Rough figures, taken from calculations and perturbed at random.

[approximate HSE06 + SOC] The hole barrier from the first layer into the second for the AlAs₀.₀₆₂₅Sb₀.₉₃₇₅/GaSb heterojunction, strained to GaSb (001) is -0.25 eV.
For AlAs0.1875Sb0.8125/In0.625Ga0.375Sb on AlSb(001), the hole barrier from the first layer into the second expected from approximate HSE06 + SOC is -0.7 eV.
Q: What is the approximate HSE06 + SOC hole barrier from the first layer into the second for the Si₀.₉₃₇₅Sn₀.₀₆₂₅/Si₀.₈₄₃₇₅Ge₀.₁₅₆₂₅ heterojunction, strained to Si₀.₇₅Ge₀.₂₅ (001)? A: -0.07 eV.
What does approximate HSE06 + SOC give for the hole barrier from the first layer into the second of In0.1875Al0.8125As0.3125P0.5Sb0.1875/In0.3125Al0.6875As0.8125P0.1875 on GaAs(001)? 0.01 eV.
Q: What is the approximate HSE06 + SOC hole barrier from the first layer into the second for the In₀.₆₈₇₅Ga₀.₃₁₂₅Sb/InSb heterojunction, strained to In₀.₆₈₇₅Al₀.₃₁₂₅Sb (110)? A: -0.1 eV.
Estimated hole barrier from the first layer into the second for In0.375Al0.5Ga0.125N/GaN on GaN(10−10) (remark: this method failed a lab check: barrier for holes) (approximate HSE06 + SOC): about 0.27 eV.
Next is the In₀.₆₂₅Al₀.₃₇₅As/InP heterojunction, strained to GaAs₀.₁₈₇₅Sb₀.₈₁₂₅ (110), where approximate HSE06 + SOC puts the hole barrier from the first layer into the second at about 0.21 eV.
With exchange and correlation described by approximate HSE06 + SOC, the hole barrier from the first layer into the second for the AlAs₀.₃₁₂₅P₀.₆₈₇₅/GaAs₀.₈₁₂₅Sb₀.₁₈₇₅ heterojunction, strained to GaAs (001) is -1.00 eV.
The approximate dielectric-dependent hybrid + SOC functional places the hole barrier from the first layer into the second for the CaZr₀.₂₅Hf₀.₇₅O₃/YScO₃ heterojunction, strained to CaZr₀.₂₅Hf₀.₇₅O₃ (001) at about -0.5 eV.
